## TaCoBa<sub>2</sub>O<sub>6</sub>(110) surface (space group No. 71), from the bulk band edges
ML-r2SCAN+U results
ionization energy: 6.02 eV

## InCl2 (space group Pnnm), (010) surface, from the bulk band edges
ML-DFT-HSE06 results
ionization energy: 7.26 eV